ML-r²SCAN with HSE06 band edges gives the InGaP2(110)/Zr3Au interface (remark: this method failed a lab check) a Φ_Bn of 0.79 eV.
ML-r²SCAN with HSE06 band edges gives Nb3Ge on InAs(110) (remark: this method failed a lab check) a Φ_Bn of -0.42 eV.
ML-r²SCAN with HSE06 band edges gives the SiGe(110)/Pd5In3 interface (remark: this method failed a lab check) a Φ_Bn of 0.75 eV.
ML-r²SCAN with HSE06 band edges predicts that the InP(001)/TiZn2 interface (remark: this method failed a lab check) has a Φ_Bn of 0.28 eV.
ML-r²SCAN with HSE06 band edges predicts that the Si(001)/Sc3RuC4 interface (remark: this method failed a lab check) has a Φ_Bn of 0.20 eV.
ML-r²SCAN with HSE06 band edges predicts that the O-terminated diamond(001)/VSi2 interface (remark: this method failed a lab check) has a Φ_Bn of 3.08 eV.
ML-r²SCAN with HSE06 band edges gives Zr3Ga2 on Si(001), with segregated In (remark: this method failed a lab check) a Φ_Bn of 0.26 eV.
ML-r²SCAN with HSE06 band edges predicts that the N-terminated diamond(110)/Sb interface (remark: this method failed a lab check) has a Φ_Bn of 2.31 eV.
ML-r²SCAN with HSE06 band edges predicts that the Ge(001)/ScFe2 interface (remark: this method failed a lab check) has a Φ_Bn of 0.31 eV.
ML-r²SCAN with HSE06 band edges predicts that the ZnTe(001)/ScPd3 interface (remark: this method failed a lab check) has a Φ_Bn of 1.04 eV.
ML-r²SCAN with HSE06 band edges predicts that the O-terminated diamond(001)/PtCoO2 interface (remark: this method failed a lab check) has a Φ_Bn of 3.08 eV.
ML-r²SCAN with HSE06 band edges predicts that Cu2As on GaSb(110) (remark: this method failed a lab check) has a Φ_Bn of 0.38 eV.